# Output of a DFT surrogate for possibly hypothetical materials

Formula; Symmetry; Method; Result
MgHgTeSe; Fddd; ML-HSE; electronic part of the relative permittivity (εel) 6.6
ordered ZnTe₀.₇₅Se₀.₂₅; Pmn2₁; ML-r2SCAN and r2SCAN+rVV10; electronic part of the relative permittivity (εel) 7.4
LiCa2Y2F11; R3m; ML-r²SCAN; electronic part of the relative permittivity (εel) 2.3
F₅GaMn; C2/c; ML-r2SCAN+U and HSE06; electronic part of the relative permittivity (εel) 2.1
BaInLiSe₄Sn; P1̄; ML-HSE; electronic part of the relative permittivity (εel) 7.4
La₂S₂Te; Immm; ML-HSE; electronic part of the relative permittivity (εel) 5.7
O₁₉SiSn₆Sr₅; C2/c; ML-HSE; electronic part of the relative permittivity (εel) 3.3
Ag₂Cl₄CsLi; I4̄2m; ML-r²SCAN; electronic part of the relative permittivity (εel) 3.2
MnO₈S₂; C2/m; ML-HSE; electronic part of the relative permittivity (εel) 3.4
Cs2Y2Ti3O10; P-1; ML-HSE06, on the structure from r2SCAN; electronic contribution to the relative permittivity at the HSE06 level 3.8
FeNa₂O₆PbS; Pc; ML-HSE; electronic part of the relative permittivity (εel) 3.1
C28H18N6O10Zn2; P-1; ML-r²SCAN; r2SCAN-calculated ε_inf 3.1
B₄O₇Yb; C2/c; ML-r²SCAN; r2SCAN-calculated ε_inf 3.5
Fe₃O₁₇Sb₄V; P4/n; ML-r²SCAN; r2SCAN-calculated ε_inf 5.5
BO₄SSnY; I4/mmm; ML-r²SCAN; r2SCAN-calculated ε_inf 4.7
Cd₂O₄Si; R3̄; ML-HSE; electronic part of the relative permittivity (εel) 3.1
C₁₀H₂₀N₄O₄S; P1̄; ML-r²SCAN; r2SCAN-calculated ε_inf 2.6
C₂InNaO₆; R3̄; ML-r2SCAN+U and HSE06; electronic part of the relative permittivity (εel) 2.7
AsGaO₄; P1̄; ML-r²SCAN; r2SCAN-calculated ε_inf 3.3
BrCl₂ORb₅; Immm; ML-HSE06, on the structure from r2SCAN+U; electronic part of the relative permittivity (εel) 2.4
F₄NiZn; C2/c; ML-HSE; electronic part of the relative permittivity (εel) 2.4
Ge₄MgNiO₁₀; R3̄m; ML-r²SCAN; electronic part of the relative permittivity (εel) 3.7
Ag₂CdSe₂SiTe₂; Fmm2; ML-r²SCAN; r2SCAN-calculated ε_inf 8
LaLuO3; P41; ML-HSE; electronic part of the relative permittivity (εel) 3.9